Properties predicted by machine learning for real and hypothetical materials.

ML-r2SCAN meta-GGA run on MgHg2Te3 (#44) finished: electronic permittivity by r2SCAN = 9